{"compound": "tetragonal AgGe7BiTe4S9", "space_group": "#82", "method": "ML-r2SCAN+rVV10 shifted to the HSE06 gap", "real part of the refractive index at 589 nm with the electric field perpendicular to c": 3.5}
{"compound": "Sr2MnSnO6", "space_group": "P4/mmm", "method": "ML-r2SCAN+U shifted to the HSE06 gap", "real part of the refractive index at 589 nm with the electric field perpendicular to c": 2.5}
{"compound": "Rb3Tl3MnBr8", "space_group": "R-3m", "method": "ML-r2SCAN+U+rVV10 shifted to the HSE06 gap", "real part of the refractive index at 589 nm with the electric field perpendicular to c": 1.9}
{"compound": "rhombohedral In4ZnP4S", "space_group": "#160", "method": "ML-r2SCAN+rVV10 shifted to the HSE06 gap", "real part of the refractive index at 589 nm with the electric field perpendicular to c": 3.2}
{"compound": "rhombohedral Mn2MgLi2O6", "space_group": "#148", "method": "ML-r2SCAN+U shifted to the HSE06 gap", "real part of the refractive index at 589 nm with the electric field perpendicular to c": 2.3}
{"compound": "hexagonal Rb3SiNO3F6", "space_group": "#194", "method": "ML-r2SCAN shifted to the HSE06 gap", "real part of the refractive index at 589 nm with the electric field perpendicular to c": 1.5}
{"compound": "trigonal Ti4ZnO9", "space_group": "#150", "method": "ML-r2SCAN shifted to the HSE06 gap", "real part of the refractive index at 589 nm with the electric field perpendicular to c": 2.4}
{"compound": "TlGdCd2F8", "space_group": "I422", "method": "ML-r2SCAN shifted to the HSE06 gap", "real part of the refractive index at 589 nm with the electric field perpendicular to c": 1.7}
{"compound": "tetragonal EuRbSb", "space_group": "#129", "method": "ML-r2SCAN+rVV10 shifted to the HSE06 gap", "real part of the refractive index at 589 nm with the electric field perpendicular to c": 2.6}
{"compound": "trigonal Th2CsAsP2", "space_group": "#164", "method": "ML-r2SCAN+rVV10 shifted to the HSE06 gap", "real part of the refractive index at 589 nm with the electric field perpendicular to c": 3.8}
{"compound": "rhombohedral ULiTl2Cl6", "space_group": "#146", "method": "ML-r2SCAN+U shifted to the HSE06 gap", "real part of the refractive index at 589 nm with the electric field perpendicular to c": 1.9}
{"compound": "NaPGe", "space_group": "P63/mmc", "method": "ML-r2SCAN shifted to the HSE06 gap", "real part of the refractive index at 589 nm with the electric field perpendicular to c": 4.0}
{"compound": "RbNa2FeV2O8", "space_group": "P-3", "method": "ML-r2SCAN+U shifted to the HSE06 gap", "real part of the refractive index at 589 nm with the electric field perpendicular to c": 2.0}
{"compound": "Sc2PtO5", "space_group": "I41/amd", "method": "ML-r2SCAN shifted to the HSE06 gap", "real part of the refractive index at 589 nm with the electric field perpendicular to c": 2.3}
{"compound": "TlRaClF6", "space_group": "P312", "method": "ML-r2SCAN shifted to the HSE06 gap", "real part of the refractive index at 589 nm with the electric field perpendicular to c": 1.6}
{"compound": "Ba3(PO4)2", "space_group": "R-3m", "method": "ML-r2SCAN shifted to the HSE06 gap", "real part of the refractive index at 589 nm with the electric field perpendicular to c": 1.8}